rhombohedral Hf9Cu8SnO24 (space group R-3m, #166), absolute temperature 300 K | ML-r2SCAN meta-GGA | median speed (heat carriers) 2.44 km/s
monoclinic Ba3Se4 (space group P2_1/c, #14), absolute temperature 300 K | ML-r2SCAN+rVV10 | median speed (heat carriers) 1.64 km/s